Estimates, from a fitted model

Columns: ML-estimated formation enthalpy [eV per atom]; ML-estimated bulk modulus [gigapascals]
Zr$_2$Ag$_2$SO$_8$ is -2.26 100
CuKSe$_2$ is -0.67 23
ZrSb is -0.90 100
V$_{0.9312}$Zr$_{0.0388}$Sb$_2$ is -0.19 90
AsF$_3$ is -2.19 9
Ca$_3$As$_2$ [I4/mmm] is -1.27 44
BaAs2O6 is -2.03 90
HgRb$_4$Br$_6$ is -1.64 13
Pd$_2$Cr$_3$Li$_6$O$_{14}$ is -1.84 52
Ga$_6$Mn is -0.10 77
Mo$_3$Mg$_6$Se$_7$S$_5$ is -1.12 58
CsCH$_2$ is -0.17 11
LiKAs$_2$O$_6$ is -1.82 46
Ta$_4$K$_2$SO$_{14}$ is -2.69 90
terbium cobalt iron oxide (TbCo0.8Fe0.2O2.968) is -2.66 190
Mg$_2$C$_{11}$ is 0.12 140
Bi$_{0.7}$As$_{0.3}$ is 0.00 39
Ru$_3$Zr is -0.30 230
BeSbSBr$_3$ is -0.84 15
SnAg$_2$NiS$_4$ is -0.36 52
AlCs$_3$O$_3$ is -2.23 36
Pt$_{0.97}$Au$_{0.03}$ is 0.04 290
TbRbO$_2$ is -2.99 90
NiGa$_3$ is -0.31 100
PbI4 [Pa-3] is -0.32 11
YNd$_2$O$_2$ is -2.47 64
LiSrP is -1.11 46
AlDy$_3$ is -0.29 52
HPtBrO is -0.53 30
CsH$_3$F$_4$ is -2.04 11
YbHf3Ag6F21 is -2.93 61
Nb$_2$SF$_{14}$ is -2.69 11